Estimated by a model fitted to DFT

formula & symmetry & system & method & result \\
\hline
alpha-quartz SiO₂ & - & Br at the O position next to a C interstitial defect (Br(O)–Cᵢ) & ML-hybrid DFT (HSE06) & complex binding energy for neutral defects (energy cost of separating the pair) 3.02 eV \\
monoclinic HfO₂ & - & Hf vacancy next to a N interstitial defect (V(Hf)–Nᵢ) & ML-estimated hybrid DFT (HSE06) & complex binding energy for V(Hf)¹⁻ + Nᵢ²⁺ → (V(Hf)–Nᵢ)¹⁺ (energy cost of separating the pair) 4.51 eV \\
4H-SiC & #186 & Hf at the C position next to a Cl interstitial defect (Hf(C)–Clᵢ) & estimated hybrid DFT (HSE06) & complex binding energy for Fermi level in the middle of the gap (energy cost of separating the pair) 0.89 eV \\
diamond cubic Si & #227 & Ag substitutional next to an Ag substitutional (Ag(Si)–Ag(Si)) & surrogate hybrid DFT (HSE06) & complex binding energy for Ag(Si)¹⁻ + Ag(Si)⁰ → (Ag(Si)–Ag(Si))¹⁻ (energy cost of separating the pair) 1.82 eV \\
HfZrO4 & Pc & B on Zr's site next to interstitial N, an ordered alloy & ML-predicted hybrid DFT (HSE06) & complex binding energy for B(Zr)¹⁺ + Nᵢ³⁺ → (B(Zr)–Nᵢ)⁴⁺ (energy cost of separating the pair) 3.82 eV \\